# Neural-network predictions for real and hypothetical materials (not first-principles results)

ML-r2SCAN with HSE06's shift gives amorphous 75SiO2-25Nb2O5 (mol%) (remark: a learned potential made the glass; this method failed a lab check) an estimated Eg (Tauc) of 4.7 eV.

ML-r2SCAN meta-GGA gives Au with Al in solid solution (900 K) a GB segregation free energy of -0.3 eV.